Surrogate-model predictions

Al(001) deposited on Nb$_2$O$_5$(100) (B-type pentoxide structure); ML-predicted r2SCAN+rVV10 (remark: this method failed a lab check: a work of adhesion's change between two substrates); interfacial work of separation 1.27 J/m2
Ag(111) deposited on Si$_2$N$_2$O(110) (sinoite structure); ML-predicted r2SCAN+rVV10 (remark: this method failed its lab check); interfacial work of separation 1.17 J/m2
hexagonal Zn(0001)/δ-Ni$_2$Si(101) stack; ML-predicted r2SCAN+rVV10; interfacial work of separation 2.51 J/m2
cubic NiAl(110)/L12 ScRh$_3$(100) stack; ML-predicted r2SCAN+rVV10; interfacial work of separation 4.32 J/m2
Pm-3n Nb3Te(100) on Pnma Ru4Si3(001); ML-predicted r2SCAN+rVV10; interfacial work of separation 4.32 J/m2
tetragonal MoO$_2$(101)/FeB-type ZrGe(010) stack; ML-predicted r2SCAN+rVV10; interfacial work of separation 2.43 J/m2
hexagonal Ta$_2$GaC(0001)/tetragonal W$_5$Si$_3$(101) stack; ML-predicted r2SCAN+rVV10; interfacial work of separation 5.03 J/m2
cubic K$_2$Pt(111)/rhombohedral Te$_4$O$_9$(0001) stack; ML-predicted r2SCAN+rVV10; interfacial work of separation 1.04 J/m2
P6/mmm LaCu2(10-10) on P63/m Si3N4(10-10); ML-predicted r2SCAN+rVV10 (remark: this method failed a lab check: work of separation); interfacial work of separation 2.79 J/m2
cubic CoGa(111)/L10 MnPt(001) stack; ML-predicted r2SCAN+rVV10; interfacial work of separation 4.38 J/m2
cubic LaPb$_3$(111)/hexagonal ScAl$_3$C$_3$(0001) stack; ML-predicted r2SCAN+rVV10 (remark: this method failed a lab check: work of separation); interfacial work of separation 1.64 J/m2
Pm-3m SrMg(100) on Cmcm InBr(010); ML-predicted r2SCAN+rVV10 (remark: this method failed a lab check: work of separation); interfacial work of separation 1.11 J/m2
Fm-3m ZrC(100) on I41/amd Sn(110); ML-predicted r2SCAN+rVV10; interfacial work of separation 1.48 J/m2
cubic Co$_2$MnSi(111)/trigonal MgBe$_2$N$_2$(0001) stack; ML-predicted r2SCAN+rVV10 (remark: this method failed a lab check: work of separation); interfacial work of separation 1.54 J/m2
cubic VH$_2$(111)/orthorhombic CaNb$_2$O$_4$(010) stack; ML-predicted r2SCAN+rVV10 (remark: this method failed a lab check: work of separation); interfacial work of separation 1.12 J/m2
Pb(001) deposited on TiO$_2$(101) (anatase structure); ML-predicted r2SCAN+rVV10 (remark: this method failed a lab check: a work of adhesion's change between two substrates); interfacial work of separation 0.44 J/m2
scheelite-type SrZnF$_4$(001)/trigonal MgO$_2$H$_2$(0001) stack; ML-predicted r2SCAN+rVV10; interfacial work of separation 0.42 J/m2
P63mc Ru7B3(10-10) on R-3c MgCO3(10-14); ML-predicted r2SCAN+rVV10 (remark: this method failed a lab check: work of separation); interfacial work of separation 0.97 J/m2
hexagonal TaB$_2$(10$\bar{1}$1)/monoclinic As$_2$Se$_3$(010) stack; ML-predicted r2SCAN+rVV10 (remark: this method failed a lab check: work of separation); interfacial work of separation 0.5 J/m2
Pm-3m YB6(110) on Fm-3m TaC(100); ML-predicted r2SCAN+rVV10; interfacial work of separation 2.2 J/m2
cubic TiRu(100)/cubic SnTe(100) stack; ML-predicted r2SCAN+rVV10 (remark: this method failed a lab check: work of separation); interfacial work of separation 2.95 J/m2
tetragonal Hf$_3$Ge$_2$(100)/cubic RbF(100) stack; ML-predicted r2SCAN+rVV10 (remark: this method failed a lab check: work of separation); interfacial work of separation 0.93 J/m2
hexagonal Ni$_3$N(11$\bar{2}$1)/trigonal CaMg$_2$N$_2$(0001) stack; ML-predicted r2SCAN+rVV10 (remark: this method failed a lab check: work of separation); interfacial work of separation 1.56 J/m2
hexagonal MoC(10$\bar{1}$0)/monoclinic Pd$_7$Se$_2$(001) stack; ML-predicted r2SCAN+rVV10; interfacial work of separation 3.22 J/m2
hexagonal YGa$_2$(10$\bar{1}$1)/A15 Nb$_3$Au(100) stack; ML-predicted r2SCAN+rVV10; interfacial work of separation 3.1 J/m2
I4/mcm Mo5Si3(100) on P-3m1 PdTe2(0001); ML-predicted r2SCAN+rVV10; interfacial work of separation 2.44 J/m2
zircon-type YVO$_4$(110)/orthorhombic LaYO$_3$(110) stack; ML-predicted r2SCAN+rVV10; interfacial work of separation 1.4 J/m2
hexagonal La$_{10}$Si$_8$O$_3$(10$\bar{1}$0)/hexagonal ZrNi$_3$(0001) stack; ML-predicted r2SCAN+rVV10; interfacial work of separation 2.76 J/m2
hexagonal Pt$_2$B(10$\bar{1}$0)/hexagonal Ru(0001) stack; ML-predicted r2SCAN+rVV10; interfacial work of separation 4.26 J/m2
hexagonal PdTe(10$\bar{1}$0)/hexagonal NbN(10$\bar{1}$0) stack; ML-predicted r2SCAN+rVV10; interfacial work of separation 0.53 J/m2
rhombohedral LaCuO$_3$(10$\bar{1}$4)/A15 Nb$_3$Au(100) stack; ML-predicted r2SCAN+rVV10; interfacial work of separation 4.84 J/m2
trigonal Sc$_2$C(0001)/tetragonal Bi$_2$O$_2$Te(101) stack; ML-predicted r2SCAN+rVV10 (remark: this method failed a lab check: work of separation); interfacial work of separation 3.61 J/m2